Predictions of a model fitted to DFT (not simulated directly).

1. orthorhombic Fe5Mo6Ru3O11 (space group Cmc21): ML-r2SCAN estimated band gap 0.00 eV
2. monoclinic MnNi6Ir2 (space group C2/m): ML-r2SCAN formation energy -0.05 eV/atom
3. glassy 59.2SnO2–27.5Al2O3–13.4In2O3 (mol%): ML-r2SCAN+rVV10 (remark: a learned potential made the glass) Young's modulus 137 GPa
4. triclinic C28H16Cu2CoN12 (space group P-1), S replacing N: ML-r2SCAN+rVV10 with HSE06 band edges (remark: further charges may be stable) transition level above valence band (+1/0) 1.37 eV
5. monoclinic Mg14SnTe16 (space group Cm), Al replacing Te, growth conditions giving the lowest defect formation energy: ML-r2SCAN+rVV10 with HSE06 band edges (remark: further charges may be stable) formation energy with Fermi level in mid gap 3.49 eV
6. tetragonal WSi2 (001) contact on anti-Ruddlesden–Popper Ca4Bi2O (001): ML-r2SCAN+rVV10 with HSE06 band edges (remark: this method failed a lab check) electron barrier 0.71 eV
7. orthorhombic Sr9Cr5O18 (space group Cmc21): ML-r2SCAN+U estimated band gap 0.67 eV
8. F-43m ZnS(111)A on P4/nmm ThOTe(001): ML-r2SCAN+rVV10 with HSE06 band edges valence offset (film less substrate) -0.51 eV
9. PdTe2/diamond (111) Schottky junction: ML-r2SCAN interface energy 3.65 J/m²
10. MoSi2N4 monolayer/HfN (100) interface: ML-r2SCAN+rVV10 unrelaxed work of separation 0.83 J/m²
11. tetragonal TaSnGa (space group P4mm): ML-r2SCAN formation energy 0.02 eV/atom
12. Sr3ScS10 (space group P2/m), (001) surface: ML-r2SCAN+rVV10 surface energy 0.43 J/m2
13. orthorhombic MnGe2(102) surface (space group Pnma): ML-r2SCAN adsorption energy of H2O by r2SCAN -0.43 eV
14. ZnCdSe (Zn fraction 0.5625)/Hg0.4375Cd0.5625S0.375Te0.625, coherently strained to (001)-oriented CdTe: ML-HSE06 + SOC (remark: this method failed a lab check) hole barrier from the first layer into the second -0.30 eV
15. cubic PdInSb (space group F-43m): ML-r2SCAN plasma frequency 5.67 eV
16. CoTc on amorphous HfSiO4 with 4.5 O/nm² between them: ML-r2SCAN (remark: a learned potential made the glass) unrelaxed work of separation 1.42 J/m²